{"formula": "Li2ReCl6", "sg": "R-3", "xc": "ML-HSE06", "predicted E_gap [eV]": 3.00}
{"formula": "V5Pt2Bi", "sg": "I4/mcm", "xc": "ML-r²SCAN", "predicted E_gap [eV]": 0.00}
{"formula": "Y7Co4Ag2Ge2(1 0 0) surface", "sg": "P222", "xc": "ML-r²SCAN", "surface formation energy [J/m²]": 1.22}
{"formula": "InPd3Br6Cl", "sg": "R-3m", "case": "at 300 K", "xc": "ML-r²SCAN+rVV10", "lattice thermal conductivity without isotope scattering [W/(m K)]": 0.64}
{"formula": "FeAl on InGaP2(001)", "xc": "ML-r²SCAN with HSE06 band edges", "remark": "this method failed a lab check", "φ_Bn [eV]": 0.68}
{"formula": "F-43m HfPdSn(110) on Fd-3m Si(100), fit 2", "xc": "ML-r²SCAN+rVV10 with HSE06 band edges", "valence band lineup (film measured from the substrate) [eV]": 0.19}
{"formula": "SrCs2SiS4", "sg": "I222", "xc": "ML-r²SCAN", "predicted E_gap [eV]": 3.59}
{"formula": "NiGa/CdS(10-10) metal-semiconductor junction", "xc": "ML-r²SCAN", "interfacial energy [J/m²]": 0.90}
{"formula": "fcc Pd(100)/triclinic HfZrO4(101) [baddeleyite (-101)] contact", "xc": "ML-r²SCAN+rVV10 with HSE06 band edges", "remark": "this method failed a lab check", "φ_Bn [eV]": 2.47}
{"formula": "ML PtTe2 supported on Co(10-10)", "xc": "ML-r²SCAN+rVV10", "energy per unit area to separate the interface into unrelaxed slabs [J/m²]": 1.63}
{"formula": "a-ZrO2–Y2O3 (77.3 mol% ZrO2, 22.7 mol% Y2O3)", "xc": "ML-r²SCAN with HSE06's shift", "remark": "a learned potential made the glass; this method failed a lab check", "predicted optical band gap (Tauc) [eV]": 5.19}
{"formula": "NbNi6Ga", "sg": "P-62m", "xc": "ML-r²SCAN", "K_0 [GPa]": 217}
{"formula": "a-In24As28Sb12Te36 (at.%)", "xc": "ML-r²SCAN+rVV10", "remark": "a learned potential made the glass", "mass density ρ_m [g/cm^3]": 5.79}
{"formula": "ML GeS supported on PtTe2", "xc": "ML-r²SCAN+rVV10 with HSE06 band edges", "remark": "this method failed a lab check", "φ_Bn [eV]": 1.18}
{"formula": "Na2CuIn3", "sg": "Cm", "case": "(001) surface", "xc": "ML-r²SCAN", "work function φ [eV]": 3.03}
{"formula": "Y2SiO5(−111) covered by Nb(110)", "xc": "ML-r²SCAN+rVV10", "remark": "this method failed a lab check", "interface separation energy [J/m²]": 1.51}